- ZnCdSe (Zn fraction 0.375)/In₀.₆₈₇₅Al₀.₃₁₂₅As₀.₈₇₅Sb₀.₁₂₅, pseudomorphic on InP(001): ML-HSE06 with spin–orbit coupling (remark: this method failed a lab check) conduction-band offset (In₀.₆₈₇₅Al₀.₃₁₂₅As₀.₈₇₅Sb₀.₁₂₅ minus Zn₀.₃₇₅Cd₀.₆₂₅Se) 0.11 eV
- CaMn₂Si₂ (001) surface (I4/mmm): ML-r2SCAN electron work function 2.35 eV
- glassy Ta₆₁Co₂₂C₁₁P₆: ML-r2SCAN (remark: a learned potential made the glass; the modulus is about 15% above a fully relaxed glass's) Young's modulus 181 GPa
- Mn2Th2O11 (P-1): ML-r²SCAN+U ε_∞ 4.31
- RbBa2BiO5 (Immm): ML-r2SCAN ε_∞ 3.94
- Re₂P/BP (001) metal-semiconductor junction: ML-r²SCAN with HSE06 band edges (remark: this method failed a lab check) Schottky barrier to the conduction band 1.18 eV
- SiO₂/HfO₂ (amorphous, oxide dipole layer with Y/Al = 75/25): ML-r2SCAN (remark: a learned potential made the glass; this method failed a lab check; the HfO2 is largely crystalline) ΔV_th -0.288 V
- TaVHgC (P3̄m1), C vacancy migration, path: the easiest: ML-r²SCAN on a learned potential's paths migration energy ΔE_m 3.17 eV
- Mg₅AgZn₂ (100) surface (I4/mcm): ML-r2SCAN E_surf 0.85 J m⁻²
- Sr4Zn3O6F2 (P3m1): ML-r²SCAN+U ΔE_f -2.67 eV atom⁻¹
- Y₆TiIn (P4/mmm): ML-r2SCAN plasma frequency 1.74 eV
- Fe (110) on a C54-structured TiSi₂ (010) substrate: ML-r²SCAN+rVV10 (remark: this method failed a lab check) interface separation energy 3.91 J m⁻²
- MnZn₁₆Te₁₅S₂ (P6̄), Zn vacancy migration, ion charge: 2, path: the easiest: ML-r²SCAN on a learned potential's paths migration energy ΔE_m 1.09 eV
- Cs2BeBr4 (Pnma), (001) surface, from the bulk band edges: ML-r²SCAN+rVV10 ionization potential 6.23 eV
- Nb (110) on a rock salt-structured TaN (110) substrate: ML-r²SCAN+rVV10 (remark: this method failed a lab check) interface separation energy 4.41 J m⁻²
- La₆Ti₂Zn (Immm): ML-r2SCAN predicted band gap 0.00 eV
- Eu₂CdO₄ (102) surface (Pnma): ML-r²SCAN+rVV10 ionization potential 4.68 eV
- Sr2Ta3AlGeO13 (Pm): ML-r2SCAN (remark: without LO-TO splitting) highest optical phonon frequency at Γ 940 cm-1
- YTaGa₂AgW₃ (100) surface (C2/m): ML-r²SCAN+rVV10 electron work function 3.94 eV
- TbCrMo₅S₈ (P1), V_S: ML-DD-RSH-CAM (remark: further charges may be stable; 4f levels left out) charge-state transition level (0/-) referenced to the VBM 1.03 eV
- amorphous B70Al17Si13 oxide: ML-r2SCAN (remark: a learned potential made the glass) ε(0) 3.92
- ordered In₀.₅Ga₀.₅Ag₂BTe₄ (100) surface (I4̄): ML-r2SCAN ionization potential 5.11 eV
- Hf12ScN7 (R-3), neutral N vacancy, N-rich: ML-r2SCAN formation energy E_f 3.72 eV
- Ba₃BiMnO₆ (P2₁/c): ML-HSE06 predicted band gap 2.63 eV
- LiLa₂(CO₃)₃F (P6̄m2): ML-r2SCAN static ε_r 11.8
- In3GaO6 (Ia-3), interstitial H: ML-r²SCAN with HSE06 band edges (remark: further charges may be stable) charge-state transition level (+/0) referenced to the VBM 2.71 eV
- bilayer Hf3Se2: ML-r²SCAN+rVV10 (remark: this method failed a lab check) separation energy per unit area 0.502 J m⁻²
- Cd2HfO4 (C2/c): ML-r2SCAN elastic shear modulus 38.4 GPa
- 1L PdS₂ in contact with ZrSiS: ML-r²SCAN+rVV10 with HSE06 band edges (remark: this method failed a lab check) Schottky barrier to the conduction band 0.83 eV
- P4/mmm NbRu (101) on top of Cmcm Ta₃N₅ (001): ML-r²SCAN+rVV10 (remark: this method failed a lab check) work of separation per unit area 3.36 J m⁻²
- Ba₄Nb₆N₁₂S (I4̄3m), As_S: ML-r²SCAN with HSE06 band edges (remark: further charges may be stable) charge-state transition level (0/-) referenced to the VBM 1.15 eV
- Al₂O₃–MgO–SiO₂ glass (31.6 mol% Al₂O₃, 48.7 mol% MgO, 19.7 mol% SiO₂): an ML model of a learned potential volumetric mass density 2.78 g/cm³